Machine-learning estimates, not calculations

Within estimated HSE06, the Sc_Hf substitutional defect as a nearest neighbour of the Li-on-Hf substitution in monoclinic HfO2 (remark: shallow levels aren't counted) is found to have a transition level for -2/-4 relative to the VBM of 2.08 eV.